A fitted model's guesses for possibly hypothetical materials (not calculations)

[ML-r²SCAN+rVV10] Sr2Au2N (P2_1/m, no. 11): imaginary dielectric function ε2 (interband only) at 1 eV = 8.4
[ML-r2SCAN] BaZn (Cmcm, no. 63): DOS(EF) = 0.81 per eV per atom